Machine-learning estimates for known or invented materials

With ML-r²SCAN+rVV10, we obtain for Bi(0001) bonded to WO2(111) (tugarinovite structure) (remark: this method failed a lab check) a contact angle of 22 deg.